These calculated values have been blurred a little, so none is exact

approximate HSE06 hybrid DFT run on monoclinic HfO2, Hf-site Ba next to Hf-site Lu (Ba_Hf–Lu_Hf) (remark: the host may rearrange around Ba_Hf–Lu_Hf(0); the host may rearrange around Ba_Hf(0)) finished: complex binding energy for neutral defects (energy released on pairing) = 0.57 eV